ML-DFT (r2SCAN) gives Hf3Nb4Hg2S9 (space group P-62m) a volume-normalised absorption cross-section of a small spherical particle in water over 700–1350 nm of 5.27 μm²/μm³.
ML-DFT (r2SCAN) gives YWC2 (space group P6_3/mmc) a volume-normalised absorption cross-section of a small spherical particle in water over 700–1350 nm of 7.60 μm²/μm³.
ML-DFT (r2SCAN) gives Sc7Ir2O2 (space group Imm2) a volume-normalised absorption cross-section of a small spherical particle in water over 700–1350 nm of 6.20 μm²/μm³.
ML-DFT (r2SCAN) predicts that Y5Co2Sn2Ge2 (space group F-43m) has a volume-normalised absorption cross-section of a small spherical particle in water over 700–1350 nm of 5.45 μm²/μm³.
ML-DFT (r2SCAN) gives DyCeS (space group P213) a volume-normalised absorption cross-section of a small spherical particle in water over 700–1350 nm of 6.71 μm²/μm³.
ML-DFT (r2SCAN) predicts that SrZr2In4Pd4 (space group P-3m1) has a volume-normalised absorption cross-section of a small spherical particle in water over 700–1350 nm of 6.03 μm²/μm³.
ML-DFT (r2SCAN) predicts that FeAgB2 (space group P2/c) has a volume-normalised absorption cross-section of a small spherical particle in water over 700–1350 nm of 4.58 μm²/μm³.
ML-DFT (r2SCAN) predicts that InPaSe2 (space group R3m) has a volume-normalised absorption cross-section of a small spherical particle in water over 700–1350 nm of 10.5 μm²/μm³.
ML-DFT (r2SCAN) gives CaY2V3 (space group P4/mmm) a volume-normalised absorption cross-section of a small spherical particle in water over 700–1350 nm of 5.91 μm²/μm³.
ML-DFT (r2SCAN) predicts that TiNb14Rh (space group P4/mmm) has a volume-normalised absorption cross-section of a small spherical particle in water over 700–1350 nm of 3.60 μm²/μm³.
ML-DFT (r2SCAN) gives PrPt13 (space group Fm-3c) a volume-normalised absorption cross-section of a small spherical particle in water over 700–1350 nm of 2.93 μm²/μm³.
ML-DFT (r2SCAN) predicts that SrGa3Zn2 (space group P6/mmm) has a volume-normalised absorption cross-section of a small spherical particle in water over 700–1350 nm of 3.02 μm²/μm³.
ML-DFT (r2SCAN) gives La7Y9Ga3Pt13 (space group Pnma) a volume-normalised absorption cross-section of a small spherical particle in water over 700–1350 nm of 5.67 μm²/μm³.
ML-DFT (r2SCAN) predicts that BaSrZr5Ta5Ni6 (space group Pnma) has a volume-normalised absorption cross-section of a small spherical particle in water over 700–1350 nm of 4.59 μm²/μm³.
ML-DFT (r2SCAN) gives ZrIrPdGa (space group I-4m2) a volume-normalised absorption cross-section of a small spherical particle in water over 700–1350 nm of 3.51 μm²/μm³.
ML-DFT (r2SCAN) predicts that HfCo2RuB (space group P4/mmm) has a volume-normalised absorption cross-section of a small spherical particle in water over 700–1350 nm of 3.41 μm²/μm³.
ML-DFT (r2SCAN) gives Mg2Zn6In (space group P-3m1) a volume-normalised absorption cross-section of a small spherical particle in water over 700–1350 nm of 1.90 μm²/μm³.
ML-DFT (r2SCAN) gives Rh2Sn (space group Pnma) a volume-normalised absorption cross-section of a small spherical particle in water over 700–1350 nm of 3.89 μm²/μm³.
ML-DFT (r2SCAN) gives Pt2ZrGe (space group Cmcm) a volume-normalised absorption cross-section of a small spherical particle in water over 700–1350 nm of 3.76 μm²/μm³.
ML-DFT (r2SCAN) predicts that SrZn2AlGe (space group I4mm) has a volume-normalised absorption cross-section of a small spherical particle in water over 700–1350 nm of 7.10 μm²/μm³.
ML-DFT (r2SCAN) predicts that Y2Co4Zn3Al (space group P-4m2) has a volume-normalised absorption cross-section of a small spherical particle in water over 700–1350 nm of 4.52 μm²/μm³.
ML-DFT (r2SCAN) gives Ca3Mn4P4 (space group Pmmm) a volume-normalised absorption cross-section of a small spherical particle in water over 700–1350 nm of 5.15 μm²/μm³.
ML-r²SCAN+rVV10 gives LiTaNbN4 (space group I4_1/a) a volume-normalised absorption cross-section of a small spherical particle in water over 700–1350 nm of 9.0 μm²/μm³.
ML-DFT (r2SCAN) gives Ti2Cr4Fe3Ir6Pt (space group R-3) a volume-normalised absorption cross-section of a small spherical particle in water over 700–1350 nm of 3.14 μm²/μm³.